Surrogate-model predictions

crystal & symmetry & case & theory & remark & result \\
\hline
theta-Al2O3 & C2/m & Sb on Al's site next to interstitial Al & surrogate HSE06 & - & binding energy (positive if they attract) (Sb_Al(-1) + Al_i(+1) → Sb_Al–Al_i(0)) 2.68 eV \\
rutile SnO2 & P42/mnm & Ba on Sn's site next to interstitial Mn & surrogate HSE06 & shallow levels aren't counted & transition level above valence band (+1/0) 2.03 eV \\
monoclinic Ga$_{2}$O$_{3}$ & C2/m & diffusion of interstitial Co, β-phase, +2 charge state & ML-estimated r2SCAN & - & migration barrier 0.28 eV \\
GaN & - & Ge at the Ga position neighboring Cl at the N position (Ge$_\text{Ga}$–Cl$_\text{N}$) & ML-predicted HSE06 & - & binding energy (positive if they attract) (Cl_N(0) + Ge_Ga(+1) → Cl_N–Ge_Ga(+1)) 0.55 eV \\
diamond (C) & - & substitutional Se neighboring substitutional Mg (Se$_\text{C}$–Mg$_\text{C}$) & ML-predicted HSE06 & shallow levels aren't counted & transition level above valence band (+1/0) 1.6 eV \\
h-BN & P63/mmc & Ca on B's site next to interstitial H & ML-predicted HSE06 & shallow levels aren't counted & transition level below conduction band (0/-2) 0.54 eV \\
monoclinic HfO$_{2}$ & - & Li interstitial defect neighboring a Cr interstitial defect (Li$_\text{i}$–Cr$_\text{i}$) & ML-estimated HSE06 & - & binding energy (positive if they attract) (between neutral defects) 1.11 eV \\
2H-MoS$_{2}$ & - & H interstitial defect neighboring Sn at the Mo position (H$_\text{i}$–Sn$_\text{Mo}$) & estimated HSE06 & - & binding energy (positive if they attract) (Fermi level at the valence band's top) 0.54 eV \\
GaAs & - & diffusion of interstitial Ta, +1 charge state & ML-r2SCAN & - & migration barrier 1.55 eV \\
2H-WS2 & P63/mmc & Sc on W's site next to a vacancy of W & ML-predicted HSE06 & - & binding energy (positive if they attract) (Fermi level at the conduction band's bottom) -0.48 eV \\
InP & - & F interstitial defect neighboring As at the In position (F$_\text{i}$–As$_\text{In}$) & ML-HSE06 & - & binding energy (positive if they attract) (Fermi level at the conduction band's bottom) 0.34 eV \\
CuAu-I ordered InGaAs2 & P-4m2 & Al on In's site next to Sn on In's site, an ordered alloy & estimated HSE06 & - & binding energy (positive if they attract) (between neutral defects) -0.05 eV \\
cubic In$_{2}$O$_{3}$ & - & Li at the In position neighboring C at the O position (Li$_\text{In}$–C$_\text{O}$) & estimated HSE06 & - & binding energy (positive if they attract) (between neutral defects) 6.42 eV \\
wurtzite AlN & P63mc & C on N's site next to interstitial Cr & ML-HSE06 & - & binding energy (positive if they attract) (between neutral defects) 3.54 eV \\
rhombohedral LaAlO$_{3}$ & R$\bar{3}$c & diffusion of interstitial Au, rhombohedral, -1 charge state & surrogate r2SCAN & - & migration barrier 1.13 eV \\
cubic ZnS & F$\bar{4}$3m & diffusion of interstitial Sn, zinc-blende, +2 charge state & ML-estimated HSE06 & - & migration barrier 1.03 eV \\
SnO & P4/nmm & Ta migration by the interstitial mechanism, tetragonal, charge +3 & ML-r2SCAN & - & migration barrier 1.16 eV \\
ZnTe & - & Zn-site vacancy neighboring F at the Te position (V$_\text{Zn}$–F$_\text{Te}$) & surrogate HSE06 & - & binding energy (positive if they attract) (between neutral defects) 2.53 eV \\
hafnon (HfSiO$_{4}$) & - & C interstitial defect neighboring Sc at the Si position (C$_\text{i}$–Sc$_\text{Si}$) & ML-estimated HSE06 & - & binding energy (positive if they attract) (Sc_Si(-1) + C_i(+2) → Sc_Si–C_i(+1)) 1.45 eV \\
cubic TaC & Fm$\bar{3}$m & Al–vacancy pair moving on the C sublattice, rock-salt & ML-estimated r2SCAN & - & migration barrier 4.25 eV \\
rhombohedral LiTaO$_{3}$ & R3c & diffusion of interstitial Pt, rhombohedral, neutral & ML-r2SCAN & - & migration barrier 1.24 eV \\
4H-SiC & - & Zn at the C position neighboring S at the Si position (Zn$_\text{C}$–S$_\text{Si}$) & surrogate HSE06 & shallow levels aren't counted & transition level above valence band (+1/0) 0.82 eV \\
hexagonal BeO & P6$_{3}$mc & diffusion of interstitial Pd, wurtzite, neutral & ML-estimated HSE06 & - & migration barrier 0.67 eV \\
monoclinic ZrO$_{2}$ & - & Mg at the Zr position neighboring Be at the Zr position (Mg$_\text{Zr}$–Be$_\text{Zr}$) & ML-HSE06 & - & binding energy (positive if they attract) (between neutral defects) 1.4 eV \\
zinc-blende SiGe & F-43m & N on Ge's site next to Sc on Si's site, an ordered alloy & ML-predicted HSE06 & - & binding energy (positive if they attract) (N_Ge(+1) + Sc_Si(-1) → N_Ge–Sc_Si(0)) 1.63 eV \\
GaSb & - & Zn at the Ga position neighboring As at the Ga position (Zn$_\text{Ga}$–As$_\text{Ga}$) & surrogate HSE06 & - & binding energy (positive if they attract) (As_Ga(+1) + Zn_Ga(-1) → As_Ga–Zn_Ga(0)) 0.24 eV \\
A-type La$_{2}$O$_{3}$ & - & Ni interstitial defect neighboring S at the O position (Ni$_\text{i}$–S$_\text{O}$) & ML-HSE06 & shallow levels aren't counted & transition level above valence band (0/-1) 4.96 eV \\
ZnO & - & Se at the O position neighboring S at the O position (Se$_\text{O}$–S$_\text{O}$) & ML-predicted HSE06 & - & binding energy (positive if they attract) (S_O(0) + Se_O(0) → S_O–Se_O(0)) -0.03 eV \\
C-type Sc$_{2}$O$_{3}$ & - & Hf at the Sc position neighboring Ga at the Sc position (Hf$_\text{Sc}$–Ga$_\text{Sc}$) & surrogate HSE06 & shallow levels aren't counted & transition level above valence band (-1/-2) 5.57 eV \\
β-Si$_{3}$N$_{4}$ & - & Sc at the Si position neighboring Sc at the Si position (Sc$_\text{Si}$–Sc$_\text{Si}$) & ML-HSE06 & - & binding energy (positive if they attract) (Sc_Si(-1) + Sc_Si(-1) → Sc_Si–Sc_Si(-2)) -0.72 eV \\
diamond cubic Si & Fd-3m & Te on Si's site next to interstitial Fe & ML-predicted HSE06 & - & binding energy (positive if they attract) (Te_Si(+2) + Fe_i(0) → Te_Si–Fe_i(+2)) 0.13 eV \\
cubic BAs & - & Sr at the B position neighboring K at the B position (Sr$_\text{B}$–K$_\text{B}$) & ML-predicted HSE06 & - & binding energy (positive if they attract) (K_B(0) + Sr_B(-1) → K_B–Sr_B(-1)) 0.74 eV \\